# Estimates from a network trained on simulations for real and hypothetical materials (not calculations)

With ML-r2SCAN+rVV10, we obtain for CdAuSbSe$_3$ (P2$_1$3, No. 198) a formation enthalpy of -0.3 eV/atom. With ML-r2SCAN, we obtain for RbSiF5 (Imm2) a formation enthalpy of -3.4 eV/atom.